Formula & Symmetry & System & Theory & Result \\
\hline
CaAlO(BiO$_{3}$) & Ccc2 & at 300 K & ML-DFT (r2SCAN) & heat-capacity-weighted anharmonic phonon linewidth as a percentage of frequency 3.6 \\
BiCrS3 & Pnma & at 300 K & ML-DFT (r2SCAN) & frequency below which phonons contribute 90% of κ$_{L}$ 163 cm-1 \\
In$_{7}$Cu$_{6}$B$_{8}$ & Pm & neutral In-site vacancy & ML-DFT (r2SCAN) & ΔM$_{tot}$ per vacancy 0.00 μB \\
Ga$_{3}$P$_{2}$Se$_{6}$S$_{4}$ & C2 & - & ML-r²SCAN+rVV10 and r²SCAN & largest thin-film piezoelectric coefficient e$_{31}$,f 0.15 C/m2 \\
Ga6Ge2PbS12 & Cm & - & ML-DFT (r2SCAN) & dimensionless Fröhlich coupling strength for electrons 2.6 \\
AgAu$_{6}$Ge & P4/mmm & - & ML-DFT (r2SCAN) & reflectance at 450 nm 55 % \\
CaMn$_{4}$Co$_{8}$ & I4/mmm & - & ML-DFT (r2SCAN) & lightness in the CIE L*a*b* color space 79 \\
Pr2Ti2O7 & Fd-3m & at 300 K & ML-DFT (r2SCAN) & phonon thermal conductivity for a grain size of 100 nm 1.6 W/(m·K) \\
Ba$_{6}$Rh$_{2}$Te & P-31m & - & ML-DFT (r2SCAN) & cohesive energy E$_{c}$ including the spin-orbit interaction 3.3 eV per atom \\
Sn2Po2As2Pb & C2/m & - & ML-r²SCAN+rVV10 & K 38 GPa \\
GdIn$_{13}$O$_{21}$ & I4/mmm & - & ML-r²SCAN+rVV10 & FM stabilisation energy against the most favourable competing order 0 meV per magnetic atom \\
film of In (101) on rhombohedral BaTiO$_{3}$ (11-20) & - & - & ML-r²SCAN+rVV10 & shortest nearest-neighbor distance across the interface 2.3 Å \\
Mg$_{8}$PdRh$_{2}$ & Immm & - & ML-DFT (r2SCAN) & reflectance at the dip 51 % \\
Y$_{3}$Se$_{2}$Rh$_{2}$ & Pmc2$_{1}$ & - & ML-r²SCAN+rVV10 & resistivity–mean free path product along the worst axis 94 ×10⁻¹⁶ Ω m² \\
Sr$_{6}$Li$_{3}$Nb$_{9}$Al$_{2}$O$_{33}$ & C2/c & - & ML-DFT (r2SCAN) & electron DOS mass m$_{de}$ 3 m0 \\
CsScS2 & R-3m & - & ML-r²SCAN+rVV10 and r²SCAN & hole polaron stabilization energy 76 meV \\